# Learned estimates of DFT results for known or invented materials (not calculations)

At the ML-r2SCAN level, Sr2InNbN4 (P-1) shows an electron band mass of 0.60 m_0. At the ML-r²SCAN+rVV10 level, C8H5TeO2 (P21/c) shows an electron band mass of 3.5 m_0. According to ML-r2SCAN, LiMg(SeO4)F (P-1) has an electron band mass of 0.66 m_0. At the ML-r²SCAN+rVV10 level, As17H14NClO2 (P-1) shows an electron band mass of 1.83 m_0.